# ML estimates for real and hypothetical materials (not first-principles results)

We ran ML-r2SCAN with HSE06 band edges on an O dopant on a N site (O_N) in Y4N2Se2S (space group C2/m) (remark: further charges may be stable) and found that its (+1/0) donor level above the valence band is 2.16 eV.